Crystal & Space group & Case & Theory & Remark & Result \\
\hline
triclinic GaAl$_2$Li$_9$Sr$_3$O$_{12}$ & P-1 & - & ML-DFT-HSE06 & - & static dielectric constant κ 10.9 \\
orthorhombic Ge$_2$SeS & Pmc2$_1$ & - & ML-HSE06+D3 & - & heat of formation -0.26 eV atom⁻¹ \\
a-As$_{40}$Ge$_{27}$S$_{33}$ & - & - & ML-DFT-r2SCAN & a learned potential made the glass & static dielectric constant 12.8 \\
wurtzite-stannite MgCu$_2$SiSe$_4$ & - & hafnium atom occupying a silicon lattice site (Hf$_{\mathrm{Si}}$) & ML-r2SCAN with HSE06 band edges & further charges may be stable & E(0/-1) - E$_{VBM}$ 2.12 eV \\
tetragonal Pt$_4$Cu$_6$Zn$_3$AlSr & P4$_2$/mmc & - & ML-DFT-r2SCAN & - & plasma frequency 4.79 eV \\
MgCu3Ni3Pd12Au22 & I-42m & - & ML-DFT-r2SCAN & - & bulk modulus B$_0$ 163 GPa \\
tetragonal DyGeO$_4$ & I4$_1$/a & - & ML-DFT-HSE06 & - & high-frequency relative permittivity 3.77 \\
amorphous Mg59Al32Sr7Si2 oxide & - & - & ML-DFT-r2SCAN & a learned potential made the glass & ΔE$_{form}$ -2.94 eV atom⁻¹ \\
orthorhombic GaIn$_2$Y$_5$ & Pbam & - & ML-DFT-r2SCAN & - & estimated VBM–CBM gap 0.00 eV \\
MgF$_2$(100) (P4$_2$/mnm)/SrTiO$_3$(100) (Pm-3m) heterostructure & - & - & ML-r2SCAN+rVV10 with HSE06 band edges & - & valence band offset (MgF$_2$ relative to SrTiO$_3$) -3.29 eV \\
La3ErAs4S6O7 & P21/c & - & ML-DFT-r2SCAN & without LO-TO splitting & ω$_{max}$(Γ) 684 cm-1 \\
Al(001)/Hf-terminated orthorhombic perovskite-structured SrHfO$_3$(010) & - & - & ML-r2SCAN+rVV10 & this method failed a lab check & interfacial work of separation 1.21 J/m² \\
Th4Be2As5 & P-3m1 & - & ML-DFT-r2SCAN & - & estimated VBM–CBM gap 0.00 eV \\
Ir$_3$Zn gate electrode on a-SiO$_2$ & - & - & ML-DFT-r2SCAN & a learned potential made the glass; this method failed a lab check & effective work function of the metal on the dielectric 4.40 eV \\
Cs2NaSbBr6 & Fm-3m & - & ML-DFT-HSE06 & - & estimated VBM–CBM gap 3.25 eV \\
tetragonal In$_3$Pt$_4$Mg & I4/mmm & - & ML-DFT-r2SCAN & - & modulus of rigidity (G) 49.1 GPa \\
CaLa2Te4 & P2/m & - & ML-r2SCAN+rVV10 & - & estimated VBM–CBM gap 1.09 eV \\
amorphous 63.9ZnO–24.5Al$_2$O$_3$–11.6Nb$_2$O$_5$ (mol%) & - & - & ML-r2SCAN with HSE06's shift & a learned potential made the glass; this method failed a lab check & estimated E$_g$ (Tauc) 4.21 eV \\
LaAl0.5In0.5O3/KTaO3 on LaGa0.5Sc0.5O3(001) & - & - & an ML model of a dielectric-dependent hybrid + SOC & this method failed a lab check & valence band offset (LaAl$_{0.5}$In$_{0.5}$O$_3$ relative to KTaO$_3$) 0.02 eV \\
amorphous As40Sb8Se27Te25 & - & - & an ML model of a learned potential & - & ρ$_{mass}$ 4.92 g/cc \\
HfRh/Si(111) interface, with Ti segregation & - & - & ML-r2SCAN with HSE06 band edges & this method failed a lab check & n-type Schottky barrier 0.43 eV \\
Ba3SrSi8B2O23 & P-1 & - & ML-DFT-r2SCAN & - & static dielectric constant κ 7.6 \\
monoclinic YSF (yttrium fluorosulfide) & P2$_1$/m & calculated at 300 K & ML-DFT-r2SCAN & - & κ$_{lat}$ without phonon-isotope scattering 5.3 W/mK \\
rhombohedral ErCsP$_2$O$_7$ & R3 & - & ML-GW (G0W0 from HSE06) & 4f levels left out & estimated VBM–CBM gap 9.07 eV \\
a-Se$_{16}$Te$_{84}$ & - & - & ML-DFT-HSE06 & a learned potential made the glass & estimated band gap excluding tail states 1.14 eV \\
a-Hf$_2$P$_2$O$_9$/ML MoTe$_2$ insulator-semiconductor interface & - & - & ML-r2SCAN with hybrid band edges & a learned potential made the glass; this method failed a lab check & conduction band offset (barrier for electrons) 2.00 eV \\
amorphous 23.5La$_2$O$_3$–44.3SiO$_2$–21.5ZrO$_2$–10.7Al$_2$O$_3$ (mol%) & - & - & ML-DFT-r2SCAN & a learned potential made the glass & static dielectric constant 14.5 \\
monoclinic ThLa$_3$O$_6$I & C2/m & - & ML-DFT-r2SCAN & - & static dielectric constant κ 18.0 \\
amorphous 47.1Sc$_2$O$_3$–27.9SiO$_2$–25MgO (mol%) & - & - & ML-DFT-HSE06 & a learned potential made the glass & estimated E$_g$ including tail states 5.27 eV \\
Al$_3$Mg gate electrode on a-ZrO$_2$, with 4.5 interfacial O atoms per nm² & - & - & ML-DFT-r2SCAN & a learned potential made the glass & rigid work of separation 3.32 J/m² \\
tetragonal GaInAs$_2$ & P-4m2 & oxygen atom occupying an arsenic lattice site (O$_{\mathrm{As}}$), under the most favorable growth conditions for the defect & ML-r2SCAN+rVV10 with HSE06 band edges & further charges may be stable & defect formation energy at mid-gap 1.72 eV \\
NiSi$_2$(111)–ML ZrS$_3$ interface & - & - & ML-r2SCAN+rVV10 with HSE06 band edges & this method failed a lab check & n-type Schottky barrier 0.12 eV \\